Estimates, from a fitted model

Each compound, then its ML-estimated band-gap energy [eV]
Mg0.4Zn0.6O: 4.2
AsSe3: 1.8
InZnAlTe4: 1.8
In0.2Ga0.8Sb0.1P0.9: 1.9
Pb0.4Ca0.3Sr0.3Mo0.2W0.8O4: 3.7
In0.4Ga0.79As0.6Sb0.21: 0.57
Eu3NbO7: 3.3
Mn0.7Ti0.3O2: 1.3
Ba2YIn0.95Cr0.05Se5: 2.2
MgP2O6: 8.5
Gd2K2Se10Ge3: 2.1
Ba0.5Sr1.5MgMoO6: 2.7
YbGdO3: 4.3
Sr6Zr4Sc2O17 [P63/mmc]: 5.2
In1.65Cu0.25Se2.75: 1.2
Zr2N1.98As0.02Se: 2.4